These calculated values have been blurred a little, so none is exact.

The predicted transition level above valence band (+1/0) for Al on Si's site next to interstitial Fe in diamond cubic Si (Fd-3m), using approximate HSE06 hybrid DFT, is about 0.54 eV.
System: Cl on O's site next to Ga on Zr's site in monoclinic ZrO2 (P21/c) (remark: the host may rearrange around Cl_O–Ga_Zr(+4)); functional: approximate PBE0; transition level above valence band (+4/0): 1.15 eV.
The partition energy (inside Al0.25Ga0.75N less inside GaN) obtained with approximate HSE06 hybrid DFT for antimony substituted for nitrogen at the interface of Al₀.₂₅Ga₀.₇₅N grown on GaN(0001) (2.85×10¹⁴ per cm²) is 0.40 eV.
Property: binding energy (positive if they attract) (C_O(+4) + F_O(+1) → C_O–F_O(+5)); system: a nearest-neighbor F_O–C_O pair in bixbyite diindium trioxide (remark: the host may rearrange around C_O–F_O(+5); C_O–F_O(+5) may not be converged; the host may rearrange around C_O(+4)); approximate r2SCAN meta-GGA value: about -1.28 eV.
The approximate r2SCAN (VASP, relaxed, cells: 2) number for the segregation energy from the bulk of a-Ti₀.₅₀Si₀.₅₀/Si contact sample #1 with Si-site As in the film (site #8, neighbors 7 × Ti, 1 × Si) is -1.2 eV.
Q: What is the approximate r2SCAN+rVV10 with HSE06 band edges hole barrier for the Fe₃Al₂Si₄(010) (Cmcm)/CdS(110) (F4̄3m) interface (remark: this method failed a lab check: a barrier's change between two metals on one substrate)? A: about 2.40 eV.
With approximate HSE06 + spin-orbit coupling, the electron barrier from the first layer into the second for the In₀.₆₈₇₅Al₀.₃₁₂₅As₀.₁₈₇₅P₀.₈₁₂₅–InP heterointerface on InP(001) is -0.15 eV.
The approximate r2SCAN (Ansatz, on a learned potential's structure, coarse mesh) functional places the segregation energy per defect for Σ9(114) W with B_i at GB site 1 at about -4.20 eV.
At the approximate HSE06 hybrid DFT level, the binding energy (positive if they attract) (Fermi level at mid-gap) for a nearest-neighbor Hᵢ–Si_Hf pair in hafnium zirconate (HfZrO₄) (Pc, no. 7, an ordered alloy) is about 0.84 eV.
